Learned estimates of DFT results (not simulated directly):

ML-r2SCAN predicts that orthorhombic Ag$_{5}$GaSr$_{6}$ in Immm has a spectral extent of optical hyperbolicity of 0.00 eV.
ML-r2SCAN predicts that orthorhombic F$_{6}$Rb$_{2}$Th in Immm (at 300 K) has a volumetric heat capacity at constant volume of 2.0 MJ/(m³ K).